Estimates for ideal, clean interfaces

Q: What does ML-r²SCAN+rVV10 give for RbDyS2(10-11) grown on SrMg2N2(0001)?
A: The W_sep is 0.55 J m⁻².

Q: What does ML-r²SCAN+rVV10 give for MgAg(100) grown on PtIn2(111)?
A: The W_sep is 1.62 J m⁻².

Q: What does ML-r²SCAN+rVV10 give for Y2BiO2(001) grown on LiGa(111)?
A: The W_sep is 1.47 J m⁻².

Q: What does ML-r²SCAN+rVV10 give for TiAlN2(001) [rock salt (100)] grown on LaSn3(100)?
A: The W_sep is 1.5 J m⁻².

Task: estimate the ML-r²SCAN+rVV10 result for NiTe2(0001) grown on LaMg(110).
Answer: W_sep 1.9 J m⁻²

Task: estimate the ML-r²SCAN+rVV10 result for AuSn4(110) grown on TlErS2(0001) (remark: this method failed a lab check: work of separation).
Answer: W_sep 0.42 J m⁻²

Task: estimate the ML-r²SCAN+rVV10 result for CoGe(100) grown on Cr2O3(10-11) (remark: this method failed a lab check: work of separation).
Answer: W_sep 1.92 J m⁻²

Task: estimate the ML-r²SCAN+rVV10 result for SrRuO3(100) grown on ZrB2(0001).
Answer: W_sep 4 J m⁻²

Q: What does ML-r²SCAN+rVV10 give for ThN(111) grown on Ti2InN(10-10)?
A: The W_sep is 2.02 J m⁻².

Task: estimate the ML-r²SCAN+rVV10 result for TmIn3(110) grown on GaP(110) (remark: this method failed a lab check: work of separation).
Answer: W_sep 1.38 J m⁻²

Q: What does ML-r²SCAN+rVV10 give for Pnma IrSi(011) on P63/mmc Cr2AlC(0001)?
A: The W_sep is 4.28 J m⁻².

Task: estimate the ML-r²SCAN+rVV10 result for PdGe(101) grown on hexagonal CdSe(10-10) (remark: this method failed a lab check: work of separation).
Answer: W_sep 1.14 J m⁻²